Estimated by a model fitted to DFT

Calculations on interstitial Nb diffusion in hexagonal La2O3 (charge state +2) with surrogate r²SCAN yield a migration barrier of 1.74 eV. Calculations on diffusion of the Ge_{B}-Va_{B} complex in zinc-blende BAs (charge state 0) with estimated r²SCAN yield a migration barrier of 3.84 eV. With ML-predicted r²SCAN, we obtain for interstitial N diffusion in fluorite-type CaF2 (charge state -3) a migration barrier of 1.33 eV. Calculations on Hf migration by the interstitial mechanism in ZnS in F-43m (zinc-blende, charge +3) with ML-estimated HSE06 yield a migration barrier of 1.55 eV. With ML-HSE06, we obtain for Ta migration by the vacancy mechanism in CdTe in F-43m (zinc-blende, on Cd's site, paired with a vacancy of Cd, charge -2) a migration barrier of 1.45 eV. Calculations on interstitial Pt diffusion in rhombohedral YOF (charge state 0) with surrogate HSE06 yield a migration barrier of 1.34 eV. With ML-HSE06, we obtain for Nb migration by the interstitial mechanism in LiTaO3 in R3c (rhombohedral, charge +2) a migration barrier of 2.07 eV. Calculations on F migration by the vacancy mechanism in SiC in P63mc (4H, on Si's site, paired with a vacancy of Si, charge -1) with ML-predicted HSE06 yield a migration barrier of 5.67 eV.